Surrogate-model predictions

{"compound": "monoclinic HfO2", "system": "single Ta atom replacing Hf and the Mn interstitial on neighbouring sites", "method": "ML-HSE06", "binding energy of the -2 complex [eV]": 0.33}